Rough figures, taken from calculations and perturbed at random

Compound  Symmetry  Case  Method  Remark  Result
monoclinic hafnium oxide  -  Cu interstitial defect neighboring In at the Hf position  approximate HSE06  the host may rearrange around In_Hf–Cu_i(-3); some electrons of In_Hf–Cu_i(-3) may be the host's own; a lower state of In_Hf–Cu_i(-3) may be missing  binding energy of the complex ((In_{Hf}-Cuᵢ)′′′ formed from In_{Hf}′ + Cuᵢ′ + e⁻, positive if bound) 0.37 eV
4H-silicon carbide  No. 186  B at the C position neighboring B at the C position  approximate HSE06  -  binding energy of the complex ((B_{C}-B_{C})′ formed from B_{C}′ + B_{C}×, positive if bound) 0.92 eV
corundum alumina  -  La hopping between interstitial positions, triply positive  approximate r2SCAN  r2SCAN's barrier changed by -0.49 eV from the smaller supercell to the larger, so it may not be converged in the cell's size; In r2SCAN a form with the displaced host atom further from the guest, or the host further rearranged, lies up to 0.6 eV below the lowest compact form  3D migration barrier 4.25 eV
monoclinic zirconia  -  C at the O position neighboring C at the O position  approximate HSE06  a level of C_O–C_O may be missing  (+/0) defect level above the top of the valence band 3.14 eV
wurtzite gallium nitride  -  Mn at the Ga position neighboring Ca at the Ga position  approximate HSE06  -  binding energy of the complex ((Ca_{Ga}-Mn_{Ga})′ formed from Ca_{Ga}′ + Mn_{Ga}×, positive if bound) 0.29 eV
2H-aluminum nitride  -  Mg at the Al position neighboring Li at the Al position  approximate HSE06  -  (0/−) defect level above the top of the valence band 1.16 eV
HfZrO4  Pc  Al on Hf's site next to F on O's site, an ordered alloy  approximate HSE06  -  binding energy of the complex ((Al_{Hf}-F_{O})′ formed from Al_{Hf}′ + F_{O}×, positive if bound) 0.77 eV
β-gallium oxide  -  La hopping between interstitial positions, triply positive  approximate HSE06  r2SCAN's barrier changed by +0.32 eV from the smaller supercell to the larger, so it may not be converged in the cell's size; In r2SCAN a form with the displaced host atom further from the guest, or the host further rearranged, lies up to 0.8 eV below the lowest compact form; The r2SCAN search in 90 sites also met a path whose top is at only about 1.1 eV  barrier to migration in the [0 1 0] direction 1.72 eV
cubic gallium arsenide  -  As monovacancy neighboring C at the As position  approximate HSE06  v_As can rearrange into a lower defect  binding energy of the complex ((C_{As}-V_{As})•• formed from C_{As}′ + V_{As}•••, positive if bound) 0.65 eV
β-silicon nitride  No. 176  Mg at the Si position neighboring C at the Si position  approximate HSE06  -  (0/−) defect level above the top of the valence band 2.18 eV